Estimated by a model fitted to DFT

Crystal, Functional, Remark, Interface separation energy [J/m^2]
CrB4 (001) on top of NdAlO3 (0001), ML-predicted r2SCAN+rVV10, this method failed a lab check: work of separation, 1.79